Predictions of a model fitted to DFT:

[ML-hybrid DFT (HSE06)] Ce2TeS2 [P-3m1], Ce on Te's site (remark: further charges may be stable): (+/0) charge transition level above the VBM = 1.64 eV
[ML-hybrid DFT (HSE06)] BaLaOP [P4/nmm], V_P (remark: further charges may be stable): (+/0) charge transition level above the VBM = 1.24 eV
[ML-DD-RSH-CAM] Sr2YTaO6 [P21/c], Y on Sr's site (remark: further charges may be stable): (+/0) charge transition level above the VBM = 6.15 eV
[ML-DD-RSH-CAM] CdCu2Se2SiTe2 [Fmm2], Ni_Cu (remark: further charges may be stable): (+/0) charge transition level above the VBM = 1.08 eV
[ML-r²SCAN+rVV10 with HSE06 band edges] In2S4Sr [Fddd], S_In (remark: further charges may be stable): (+/0) charge transition level above the VBM = 1.24 eV
[ML-hybrid DFT (HSE06)] Ca3SiO [Imma], Nd on Ca's site (remark: further charges may be stable; 4f levels left out): (+/0) charge transition level above the VBM = 0.56 eV
[ML-hybrid DFT (HSE06)] HgSe3Zn2 [Cc], vanadium on the zinc site (remark: further charges may be stable): (+/0) charge transition level above the VBM = 1.19 eV
[ML-r²SCAN with HSE06 band edges] In2SiN3 [Ccce], N vacancy (remark: further charges may be stable): (+/0) charge transition level above the VBM = 1.50 eV
[ML-r²SCAN+rVV10 with HSE06 band edges] I3Na [Pnma], Se_I (remark: further charges may be stable): (+/0) charge transition level above the VBM = 0.79 eV
[ML-DD-RSH-CAM] Al2CS [P-4m2], F_S (remark: further charges may be stable): (+/0) charge transition level above the VBM = 1.30 eV
[ML-r²SCAN with HSE06 band edges] BiBeVO5 [P21/c], N on O's site (remark: further charges may be stable): (+/0) charge transition level above the VBM = 0.99 eV
[ML-hybrid DFT (HSE06)] NaO2Sc [P6_3/mmc], O_i (remark: further charges may be stable): (+/0) charge transition level above the VBM = 0.72 eV
[ML-DD-RSH-CAM] InLaO3 [Pnma], V_O (remark: further charges may be stable): (+/0) charge transition level above the VBM = 3.60 eV
[ML-DD-RSH-CAM] GaSi4As [P63mc], As on Si's site (remark: further charges may be stable): (+/0) charge transition level above the VBM = 1.08 eV
[ML-hybrid DFT (HSE06)] CuInSSe [Cc], H_i (remark: further charges may be stable): (+/0) charge transition level above the VBM = 0.99 eV
[ML-DD-RSH-CAM] ZnCd7O8 [P3m1], Ru on Zn's site (remark: further charges may be stable): (+/0) charge transition level above the VBM = 2.21 eV
[ML-DD-RSH-CAM] PtSeSn [Pca2_1], Cl_Se (remark: further charges may be stable): (+/0) charge transition level above the VBM = 0.54 eV
[ML-r²SCAN+rVV10 with HSE06 band edges] Cd4SeS3 [Pmn21], interstitial S (remark: further charges may be stable): (+/0) charge transition level above the VBM = 0.50 eV
[ML-r²SCAN with HSE06 band edges] Ba2CO4 [Pnma], Ba_i (remark: further charges may be stable): (+/0) charge transition level above the VBM = 4.79 eV
[ML-DD-RSH-CAM] BaClO3V [Pnma], Mo_V (remark: further charges may be stable): (+/0) charge transition level above the VBM = 3.31 eV
[ML-DD-RSH-CAM] BaCaF4 [Cmc2_1], V_Ba (remark: further charges may be stable): (+/0) charge transition level above the VBM = 2.68 eV
[ML-r²SCAN+rVV10 with HSE06 band edges] GaAl2Sb3 [Cc], Sb vacancy (remark: further charges may be stable): (+/0) charge transition level above the VBM = 0.48 eV
[ML-hybrid DFT (HSE06)] Cu2GaInS4 [I-4], vanadium on the indium site (remark: further charges may be stable): (+/0) charge transition level above the VBM = 0.01 eV
[ML-hybrid DFT (HSE06)] As2S3 [P21/c], F on S's site (remark: further charges may be stable): (+/0) charge transition level above the VBM = 1.35 eV
[ML-hybrid DFT (HSE06)] monoclinic CaGa2O4, Ca_i (remark: further charges may be stable): (+/0) charge transition level above the VBM = 4.94 eV
[ML-hybrid DFT (HSE06)] Te3Y2 [P-1], H_i (remark: further charges may be stable): (+/0) charge transition level above the VBM = 0.83 eV
[ML-hybrid DFT (HSE06)] AsCd6F3O12P2 [Pna2_1], Sb_Cd (remark: further charges may be stable): (+/0) charge transition level above the VBM = 3.63 eV
[ML-hybrid DFT (HSE06)] BaMg3TiN4 [Cm], K on Ba's site (remark: further charges may be stable): (+/0) charge transition level above the VBM = 0.05 eV
[ML-hybrid DFT (HSE06)] P4Sn3 [P-43m], P_Sn (remark: further charges may be stable): (+/0) charge transition level above the VBM = 1.11 eV
[ML-r²SCAN with HSE06 band edges] Cd3MgO4 [P-43m], H_i (remark: further charges may be stable): (+/0) charge transition level above the VBM = 1.81 eV
[ML-r²SCAN with HSE06 band edges] cotunnite-type CaF2, La_Ca (remark: further charges may be stable): (+/0) charge transition level above the VBM = 8.55 eV
[ML-r²SCAN with HSE06 band edges] Ga2O3 [Pccn], Ge_Ga (remark: further charges may be stable): (+/0) charge transition level above the VBM = 4.28 eV